{"formula": "BiNbO4", "sg": "P3", "xc": "ML-DFT (r2SCAN)", "hole mass [m_e]": 2.25}
{"formula": "MnAuO3", "sg": "P6_3cm", "xc": "ML-r2SCAN+U", "hole mass [m_e]": 3.9}
{"formula": "Er(H2PO2)3", "sg": "C2/m", "xc": "ML-r2SCAN+rVV10", "hole mass [m_e]": 3.10}
{"formula": "C12H16N2OTe", "sg": "P-1", "xc": "ML-r2SCAN+rVV10", "hole mass [m_e]": 6.2}
{"formula": "Na3Dy3Si4Ge2H18Os7", "sg": "F-43m", "xc": "ML-DFT (r2SCAN)", "hole mass [m_e]": 3.5}
{"formula": "potassium diiodoaurate", "sg": "R-3m", "xc": "ML-r2SCAN+rVV10", "hole mass [m_e]": 1.93}
{"formula": "NaHoZnS3", "sg": "Cmcm", "xc": "ML-r2SCAN+rVV10", "hole mass [m_e]": 0.96}
{"formula": "Rb2SbB3O8", "sg": "P21/c", "xc": "ML-DFT (r2SCAN)", "hole mass [m_e]": 19.0}
{"formula": "Cs2LiPuBr6", "sg": "P-3m1", "xc": "ML-r2SCAN+rVV10", "hole mass [m_e]": 24.2}
{"formula": "ScIn2F9", "sg": "P-3m1", "xc": "ML-DFT (r2SCAN)", "hole mass [m_e]": 4.0}
{"formula": "Y2Fe2MoO11", "sg": "I4_122", "xc": "ML-r2SCAN+U", "hole mass [m_e]": 5.2}
{"formula": "Sr2BeSi2O7", "sg": "P4_2/mnm", "xc": "ML-DFT (r2SCAN)", "hole mass [m_e]": 4.1}